These calculated values have been blurred a little, so none is exact.

Turning to InGaP2(001) [P-4m2] [zincblende (100)] grown on MgGeP2(001) [I-42d], the approximate r2SCAN+rVV10 with HSE06 band edges conduction band offset E_c(InGaP2) − E_c(MgGeP2) amounts to about 0.42 eV.
Entry for R-3m Bi2Se3(0001) on Fm-3m PbSe(111): approximate r2SCAN+rVV10 with HSE06 band edges conduction band offset E_c(Bi2Se3) − E_c(PbSe) = about -1.21 eV.
For Ba2PbO4(110) [I4/mmm] grown on YPO4(100) [I4_1/amd], the conduction band offset E_c(Ba2PbO4) − E_c(YPO4) expected from approximate r2SCAN+rVV10 with HSE06 band edges is -3.4 eV.
In approximate r2SCAN+rVV10 with HSE06 band edges, the conduction band offset E_c(BaGeO3) − E_c(SrO) associated with BaGeO3(001) [P2_12_12_1] grown on SrO(100) [Fm-3m] is about -1.25 eV.
For F-43m BeSe(110) on R-3c Ga2O3(01-12), we find the approximate r2SCAN+rVV10 with HSE06 band edges conduction band offset E_c(BeSe) − E_c(Ga2O3) to be 2.33 eV.
